| formula | symmetry | method | vibrational free energy at 1000 K [meV/atom] |
|---|---|---|---|
| SrPb$_{2}$SeS$_{2}$ | Immm, no. 71 | ML-r²SCAN+rVV10 | -505 |
| Rb$_{3}$SbSeS$_{3}$ | R3c, no. 161 | ML-r²SCAN+rVV10 | -488 |
| CoCr2O4 | I41/amd | ML-r²SCAN+U | -165 |
| Y$_{10}$Si$_{2}$W$_{3}$C$_{9}$ | P$\bar{3}$m1, no. 164 | ML-DFT-r2SCAN | -269 |